* rhombohedral Al6Cu7Co (R-3m, No. 166): ML-DFT-r2SCAN Drude plasma frequency 5.30 eV
* MgHf6N8 (Fm-3m): ML-r2SCAN, from the Fermi surface average plasma frequency ωp 4.87 eV
* Hf7ZrTi48Mn16 (Pm): ML-DFT-r2SCAN Drude plasma frequency 1.47 eV
* Sr3Mg27Pd2Au4 (I41/amd): ML-DFT-r2SCAN Drude plasma frequency 3.42 eV
* orthorhombic Ga4Cu3Mg2 (Fmmm, No. 69): ML-DFT-r2SCAN Drude plasma frequency 6.62 eV
* orthorhombic AsFe2Co2N (Cmm2, No. 35): ML-DFT-r2SCAN Drude plasma frequency 1.69 eV
* tetragonal ZnPt5As (P4/mmm, No. 123): ML-DFT-r2SCAN Drude plasma frequency 4.36 eV
* tetragonal Ga7PtCa2 (P4mm, No. 99): ML-DFT-r2SCAN Drude plasma frequency 5.10 eV
* La8ZnGa2 (C2/m): ML-DFT-r2SCAN Drude plasma frequency 2.25 eV
* La3GaSn2BiSb (Cmcm): ML-r2SCAN+rVV10 Drude plasma frequency 2.88 eV
* La3Y4Ga3Cu6Pt4 (Pmm2): ML-DFT-r2SCAN Drude plasma frequency 3.21 eV
* orthorhombic Hf3AsN (Cmcm, No. 63): ML-DFT-r2SCAN Drude plasma frequency 3.11 eV
* orthorhombic Li7O3 (Pnma, No. 62): ML-DFT-r2SCAN Drude plasma frequency 2.06 eV
* orthorhombic Mo2CoMnP5 (Pmc21, No. 26): ML-DFT-r2SCAN Drude plasma frequency 1.85 eV
* Ca3Be3Ge6Rh3Au4 (Cmcm): ML-r2SCAN+rVV10 Drude plasma frequency 3.48 eV
* tetragonal Pd5SnSe (P4/mmm, No. 123): ML-DFT-r2SCAN Drude plasma frequency 3.72 eV
* Sc2InAl5 (P4/mmm): ML-DFT-r2SCAN Drude plasma frequency 5.58 eV
* tetragonal Ni9FeHf2 (P4/mmm, No. 123): ML-DFT-r2SCAN Drude plasma frequency 2.44 eV
* rhombohedral Mg17YBa (R3m, No. 160): ML-DFT-r2SCAN Drude plasma frequency 3.14 eV
* tetragonal Al11Ac6K2Si5 (I-42m, No. 121): ML-DFT-r2SCAN Drude plasma frequency 2.02 eV
* orthorhombic Ir2Co6GaHfCa (Amm2, No. 38): ML-DFT-r2SCAN Drude plasma frequency 2.89 eV
* rhombohedral Hg6Be (R-3, No. 148): ML-DFT-r2SCAN Drude plasma frequency 5.51 eV
* monoclinic ZnIr2NiLi2 (P2/m, No. 10): ML-DFT-r2SCAN Drude plasma frequency 4.65 eV
* orthorhombic YCa2Ge (Cmcm, No. 63): ML-r2SCAN+rVV10 Drude plasma frequency 1.60 eV